Machine-learning estimates, not calculations

At the ML-estimated hybrid DFT (HSE06) level, the As_O–N_O pair in monoclinic hafnium oxide (space group P2₁/c) (remark: shallow levels aren't counted) shows a (6+/8+) transition level above the valence band of 0.39 eV.